Estimates, from a fitted model

For each compound: ML-estimated band gap energy [eV]; ML-estimated atomic volume [Å³ per atom]; ML-estimated energy of formation [eV/atom]; ML-estimated polycrystalline bulk modulus [GPa]
Sc₀.₉₉₈Mn₀.₀₀₂VO₄ 3.46, 11.76, -3.06, 170
Cs₀.₉₄Sr₀.₀₆PdAlF₆ 3.11, 15.41, -2.98, 46
BaAl2S4 5.01, 25.1, -1.81, 38
KSrAs 1.02, 33.7, -0.94, 29
Ba2MgSc2Se5S 2.09, 25.9, -2.05, 49
CuAl₀.₆In₀.₄S₂ 2.41, 19.56, -0.85, 80
AgF₁₀Sb₃ [#173] 4.19, 16.10, -2.19, 26
Fe₀.₉₉Te₀.₆Se₀.₄ 0.50, 20.4, -0.22, 35
K₂LiO₇Tm₂V 3.22, 14.07, -2.97, 77
Cl₃In 5.10, 26.5, -1.40, 13
ClLiO₃ 8.09, 12.67, -0.78, 27
In₀.₆₇Ga₀.₃₃Sb 0.28, 32.2, -0.16, 50
Rb₀.₄K₀.₆Cl 8.22, 33.1, -2.26, 17
Zn0.993Hg0.007Te 2.17, 28.1, -0.59, 50
AgAlS₄Zn₂ 3.25, 20.3, -0.98, 75
BiSbTeS2 [R-3m] 0.37, 27.5, -0.26, 44
CaNi0.94Mn0.06Ti2O6 2.25, 10.68, -2.97, 180
Br₄Ir 1.10, 28.5, -0.32, 15
B₄ErGa₃O₁₂ [#155] 6.11, 9.47, -2.71, 180
Sr₀.₂Ca₁.₈Ge 1.03, 28.9, -0.68, 40
ZnCu₁.₉SnAg₀.₁S₄ 1.49, 20.1, -0.59, 70
Si₀.₉₂C₀.₀₈ 0.93, 18.22, 0.00, 110
H₄LiO₁₄SmV₄ [#2] 2.90, 11.86, -2.24, 50
Ca₀.₅La₀.₅TiO₃ 2.72, 11.94, -3.53, 160
Ca₂NbCr₀.₉Fe₀.₁O₆ 2.19, 11.49, -3.04, 170
Sb0.16Bi0.84SI 1.61, 30.1, -0.39, 23
O₃PrZn 3.49, 12.19, -2.74, 160
Si₀.₂Sn₀.₈ 0.34, 30.2, 0.02, 54
Ta6Cs1.5Tl0.5VCl18 1.37, 24.5, -1.57, 25
As₃Ba₃BiO₁₂ 3.57, 16.15, -2.22, 64
Na3Pr(VO4)2 3.45, 14.26, -2.68, 61
CdCu₂SSe₃Sn 1.09, 23.4, -0.46, 60